Approximate values from a learned model for real and hypothetical materials (not calculations):

## ThLaSiGeTe6 (space group No. 2), 300 K
ML-r²SCAN results
isotopically pure κph: 0.56 W/m·K

## C6H18Cl2N2O2 (space group P-1), at 300 K
ML-r²SCAN+rVV10 results
isotopically pure κph: 1.80 W/m·K

## AgAsS2 (space group C2/c)
ML-r²SCAN+rVV10 results
lattice contribution to the thermal conductivity at 300 K (directional average, single isotope per element, r2SCAN + BTE): 0.79 W/m·K

## RuSi64 (space group P-43m), at 300 K
ML-r²SCAN results
isotopically pure κph: 22.5 W/m·K

## NiZrO3 (space group I4122)
ML-r²SCAN results
lattice contribution to the thermal conductivity at 300 K (directional average, single isotope per element, r2SCAN + BTE): 8.4 W/m·K

## TcFe2MnO6 (space group No. 13)
ML-r²SCAN results
lattice contribution to the thermal conductivity at 300 K (directional average, single isotope per element, r2SCAN + BTE): 6.7 W/m·K

## CuNbTaO6 (space group No. 2), 300 K
ML-r²SCAN+rVV10 results
isotopically pure κph: 6.0 W/m·K

## MoLi2Te3 (space group No. 1), temperature: 300
ML-r²SCAN results
lattice contribution to the thermal conductivity at 300 K (directional average, single isotope per element, r2SCAN + BTE): 2.02 W/m·K

## CsCu3Ge4Si3S12 (space group P-43n), temperature: 300
ML-r²SCAN+rVV10 results
lattice contribution to the thermal conductivity at 300 K (directional average, single isotope per element, r2SCAN + BTE): 1.55 W/m·K

## CuScK2P2 (space group No. 115), 300 K
ML-r²SCAN+rVV10 results
isotopically pure κph: 2.76 W/m·K

## Ba4TiAs4 (space group P-43n)
ML-r²SCAN+rVV10 results
lattice contribution to the thermal conductivity at 300 K (directional average, single isotope per element, r2SCAN + BTE): 1.33 W/m·K

## UCd2Te5 (space group No. 15), 300 K
ML-r²SCAN results
isotopically pure κph: 0.49 W/m·K

## CrY2S4 (space group No. 156)
ML-r²SCAN+rVV10 results
lattice contribution to the thermal conductivity at 300 K (directional average, single isotope per element, r2SCAN + BTE): 2.57 W/m·K

## BaSiP2 (space group No. 122), temperature: 300
ML-r²SCAN results
lattice contribution to the thermal conductivity at 300 K (directional average, single isotope per element, r2SCAN + BTE): 2.64 W/m·K

## BaCaSc4Se8 (space group P3), at 300 K
ML-r²SCAN results
isotopically pure κph: 1.32 W/m·K

## ZnGeTe3 (space group P-1), temperature: 300
ML-r²SCAN results
lattice contribution to the thermal conductivity at 300 K (directional average, single isotope per element, r2SCAN + BTE): 1.45 W/m·K

## Ge2MoO7 (space group P21), temperature: 300
ML-r²SCAN results
lattice contribution to the thermal conductivity at 300 K (directional average, single isotope per element, r2SCAN + BTE): 2.45 W/m·K

## ErGeClO3 (space group No. 74), temperature: 300
ML-r²SCAN+D4 results
lattice contribution to the thermal conductivity at 300 K (directional average, single isotope per element, r2SCAN + BTE): 5.3 W/m·K

## GaSnCa2O5 (space group No. 62), 300 K
ML-r²SCAN+U results
isotopically pure κph: 3.19 W/m·K

## BaB2N6 (space group No. 43)
ML-r²SCAN results
lattice contribution to the thermal conductivity at 300 K (directional average, single isotope per element, r2SCAN + BTE): 3.8 W/m·K

## Sc2Y4Te3Se6 (space group No. 166)
ML-r²SCAN+rVV10 results
lattice contribution to the thermal conductivity at 300 K (directional average, single isotope per element, r2SCAN + BTE): 3.6 W/m·K

## Fe15WP64 (space group No. 1), temperature: 300
ML-r²SCAN results
lattice contribution to the thermal conductivity at 300 K (directional average, single isotope per element, r2SCAN + BTE): 24.5 W/m·K

## CdNaAs (space group No. 186), temperature: 300
ML-r²SCAN results
lattice contribution to the thermal conductivity at 300 K (directional average, single isotope per element, r2SCAN + BTE): 1.49 W/m·K

## MoSrO4 (space group No. 2), 300 K
ML-r²SCAN results
isotopically pure κph: 1.57 W/m·K

## W3Sn7Co6Hf3 (space group No. 115)
ML-r²SCAN results
lattice contribution to the thermal conductivity at 300 K (directional average, single isotope per element, r2SCAN + BTE): 10.5 W/m·K

## NaLiS (space group Pnma), at 300 K
ML-r²SCAN+rVV10 results
isotopically pure κph: 3.9 W/m·K

## CoCrF6 (space group P-1), at 300 K
ML-r²SCAN+U results
isotopically pure κph: 10.0 W/m·K

## RuW3Se6S2 (space group No. 156), 300 K
ML-r²SCAN+rVV10 results
isotopically pure κph: 49 W/m·K

## SnZnAg2Te4 (space group No. 1), temperature: 300
ML-r²SCAN+rVV10 results
lattice contribution to the thermal conductivity at 300 K (directional average, single isotope per element, r2SCAN + BTE): 1.30 W/m·K

## Ca2Si3O8 (space group No. 225), temperature: 300
ML-r²SCAN results
lattice contribution to the thermal conductivity at 300 K (directional average, single isotope per element, r2SCAN + BTE): 8.4 W/m·K

## Tl3PO4 (space group No. 173), 300 K
ML-r²SCAN results
isotopically pure κph: 0.60 W/m·K

## GaNaSiSe4 (space group No. 82), 300 K
ML-r²SCAN+rVV10 results
isotopically pure κph: 1.20 W/m·K